Ti3Al(0001)/ZrS2(0001) interface
functional: ML-r2SCAN+rVV10 with HSE06 band edges
remark: this method failed a lab check
electron Schottky barrier: 0.23 eV

KH2PO4 (C2/c), neutral O vacancy, O-rich
functional: ML-r2SCAN+U
ΔEf: 3.92 eV

KVHInP2O9 (#2)
functional: ML-HSE06
estimated band gap Eg: 3.33 eV

Ca3WO6 (R-3), (01-12) surface
functional: ML-r2SCAN
surface formation energy: 1.08 J m-2

a-HfO2 with a Zn3W overlayer
functional: ML-r2SCAN
remark: a learned potential made the glass
work of adhesion Wad for rigid separation: 1.08 J m-2

film of cubic LaAlO3(100) on rhombohedral GeTe(11-20)
functional: ML-r2SCAN+rVV10
remark: this method failed a lab check
ideal work of separation (W_sep): 0.82 J m-2

amorphous As36S19Se45
functional: ML-r2SCAN with HSE06's shift
remark: a learned potential made the glass; this method failed a lab check
estimated Tauc-plot optical bandgap: 1.70 eV

InAlAs (In fraction 0.25)–Al0.25Ga0.75As0.4375P0.5625 heterointerface (substrate: InP(110))
functional: ML-HSE06 + spin-orbit coupling
remark: this method failed a lab check
ΔEv (In0.25Al0.75As relative to Al0.25Ga0.75As0.4375P0.5625): -0.21 eV